At the ML-r2SCAN meta-GGA level, ordered Sr2CaW0.4Mo0.6O6 (C2/m, No. 12) shows a VB1–VB2 splitting of 0.003 eV. According to ML-r²SCAN+rVV10 shifted to the HSE06 gap, Ag1 Br3 Cu1 Rb1 Se1 Sn1 (P23, No. 195) has a real part of the complex refractive index at 589 nm of 2.50. At the ML-r2SCAN meta-GGA level, Ni1 Rh5 Y6 (C2/m, No. 12) shows a characteristic Debye temperature Θ of 267 K. At the ML-r2SCAN meta-GGA level, Sc8Mn4Ni16Ge10C3 (Cmmm) shows a maximum plasma frequency of 2.39 eV.